Crystal	Space group	Case	Functional	Result
trigonal CuIr₃Sr₂Si₂	P3m1	-	ML-r2SCAN	lowest plasmon energy ħω_pl 14.2 eV
tetragonal Ag₆SiS₈Se	I4₁/amd	at 300 K	ML-r2SCAN	wave-like tunneling share of κ_L in percent 37.9
orthorhombic Ga₆YCa	Pmm2	-	ML-r2SCAN	reflectivity (450 nm) 65.4 %
NaCuAuBr6	P1	-	ML-r²SCAN+rVV10 shifted to the HSE06 gap	589 nm refractive index 2.64